## amorphous Zr65Sb30Ge5 oxide
ML-r²SCAN with HSE06's shift results
remark: a learned potential made the glass; this method failed a lab check
estimated Tauc gap energy E_T: 4.46 eV